Values estimated by a neural network for possibly hypothetical materials (not calculations)

amorphous Sc0.8Zr0.2O1.37N0.15 on GaN by ML-r2SCAN with hybrid band edges (remark: a learned potential made the glass; this method failed a lab check) -> conduction-band offset ΔE_c (insulator relative to the semiconductor) 1.43 eV
CdGa4Se2S5 (C222, no. 21) by ML-r2SCAN+rVV10 -> estimated E_g 2.09 eV
Zr35Ti36CoAl36 (R-3m) by ML-r²SCAN -> plasma frequency 1.61 eV
SrInN (P42/mmc, no. 131) by ML-r²SCAN -> plasma frequency 2.96 eV
In0.4375Al0.375Ga0.1875As/AlAs0.6875Sb0.3125 heterojunction, coherently strained to (110)-oriented InP by ML-HSE06+SOC (remark: this method failed a lab check) -> VBO (first layer − the second layer) -0.09 eV
C8H6CuN8 (C2/c) by ML-r2SCAN+rVV10 -> electron band mass 24.4 m_0
film of TaB2 on N-terminated diamond(100) by ML-r2SCAN with HSE06 band edges (remark: this method failed a lab check) -> Schottky barrier height for electrons 3.38 eV
F-43m CdSe(110) on Pnma GdScO3(100) by ML-r2SCAN+rVV10 with HSE06 band edges (remark: 4f levels left out) -> VBO (film − the substrate) 1.60 eV